# ML estimates for possibly hypothetical materials

CrTi3N4 in Pm-3m, (100) surface
functional: ML-RPBE
adsorption energy of CO by RPBE: -0.60 eV

Li2LaBC2 in I4/mmm, (114) surface
functional: an ML model of the study of adsorption in HSE06 (starting from r2SCAN's structures)
adsorption energy of H by HSE06: -0.68 eV

AlZn₈Hf₃ in R3m, No. 160, (0001)-oriented surface
functional: ML-r²SCAN
adsorption energy of NH3 by r2SCAN: -1.17 eV

CrBeN₂ in R3m, No. 160, (01-12)-oriented surface
functional: an ML model of the study of adsorption in HSE06 (starting from r2SCAN's structures)
adsorption energy of O by HSE06: -0.13 eV

K₈H₃O in R-3m, No. 166, (10-14)-oriented surface
functional: ML-r²SCAN
adsorption energy of H by r2SCAN: -0.46 eV

GaAs in F-43m, (211) surface
functional: ML-RPBE
adsorption energy of H by RPBE: 0.45 eV

Zr3NbZn2 in Cmmm, (221) surface
functional: an ML model of the study of adsorption in HSE06+D4 (starting from r2SCAN's structures)
adsorption energy of H by HSE06+D4: -1.35 eV

Bi₂Ni in P-3m1, No. 164, (0001)-oriented surface
functional: ML-RPBE
adsorption energy of H by RPBE: 0.58 eV

V₃Ca₄O₁₀ in I4/mmm, No. 139, (001)-oriented surface
functional: ML-r²SCAN
adsorption energy of N by r2SCAN: 2.12 eV

NaCaCuSi in Pmn21, (010) surface
functional: ML-r²SCAN
adsorption energy of O by r2SCAN: -1.60 eV

Co₂BaSi₂ in I4/mmm, No. 139, (001)-oriented surface
functional: ML-RPBE
adsorption energy of Cl by RPBE: -2.40 eV

FeNb₂B₂ in P4/mbm, No. 127, (201)-oriented surface
functional: ML-RPBE
adsorption energy of H by RPBE: -0.80 eV

TmCeLiRbI₁₂ in R-3, No. 148, (11-20)-oriented surface
functional: ML-RPBE
adsorption energy of O by RPBE: 1.70 eV

Sc₂GeCl₂ in R-3m, No. 166, (0001)-oriented surface
functional: ML-RPBE
adsorption energy of S by RPBE: 0.53 eV

Cu₄Pt₇Rh in P-3m1, No. 164, (01-14)-oriented surface
functional: ML-r²SCAN
adsorption energy of H by r2SCAN: -0.68 eV

Ag₂MgSr₂ in P4/mbm, No. 127, (201)-oriented surface
functional: an ML model of the study of adsorption in HSE06 (starting from r2SCAN's structures)
adsorption energy of CO by HSE06: -0.72 eV